{"formula": "K7Mg14Si2S15", "sg": "I4/mmm", "xc": "ML-r2SCAN", "unscreened plasma energy of the conduction electrons [eV]": 1.5}
{"formula": "KAgUS3", "sg": "I-4m2", "xc": "ML-r²SCAN+rVV10", "highest long-wavelength LO phonon frequency ωLO [cm⁻¹]": 312}
{"formula": "Ga2TeSe2", "sg": "I41md", "xc": "ML-r²SCAN+rVV10 and r²SCAN", "highest electromechanical coupling k² in the thickness-shear mode [%]": 0}
{"formula": "Er4OsBr4", "sg": "C2/c", "xc": "ML-r2SCAN", "hole density-of-states effective mass [m0]": 3.8}
{"formula": "germanium diselenide", "sg": "P42/nmc", "case": "Ni_Ge defect", "xc": "ML-HSE06", "remark": "further charges may be stable", "(-1/0) level's depth below the conduction band minimum [eV]": 1.0}
{"formula": "tin(II) bromide iodide (100) surface", "sg": "Pnma", "xc": "ML-r²SCAN+rVV10", "estimated surface gap [eV]": 2.4}
{"formula": "Na6NBr3", "sg": "Ibca", "case": "interstitial Br", "xc": "ML-HSE06", "remark": "further charges may be stable", "(0/+1) level's depth below the conduction band minimum [eV]": 1.6}
{"formula": "Zr4SiN2", "sg": "Cmcm", "xc": "ML-r2SCAN", "imaginary part of the interband dielectric function at 5 eV": 7.9}
{"formula": "RbK3Li12Si4O16", "sg": "I4/m", "xc": "ML-r2SCAN", "electronic band gap at the r2SCAN level without SOC [eV]": 5.6}
{"formula": "Rb4Sn2GeS3O6", "sg": "Pmmm", "xc": "ML-r²SCAN+rVV10", "estimated SOC-corrected band gap [eV]": 2.7}
{"formula": "Nb5VNi4", "sg": "C2/m", "xc": "ML-r2SCAN", "incompressibility K [GPa]": 195}
{"formula": "chantalite (CaAl2SiO4(OH)4)", "xc": "ML-r2SCAN", "elastic constant C44 [GPa]": 63}
{"formula": "NiZnTe6", "sg": "R-3", "xc": "ML-r2SCAN", "highest spin moment in any atom-centred sphere [μB]": 0.4}
{"formula": "Ca3PbO (110) surface", "sg": "Pm-3m", "xc": "ML-r2SCAN", "half the trace of the surface stress tensor (tensile positive) [N/m]": 0.3}
{"formula": "MnCrAs2O8", "sg": "Cmmm", "xc": "ML-r²SCAN+U", "ΔE to next CB (same spin) [eV]": 0.8}
{"formula": "NbO(AsO4)", "sg": "Pna21", "xc": "ML-r2SCAN", "vibrational contribution to the free energy at 600 K [meV atom⁻¹]": -36}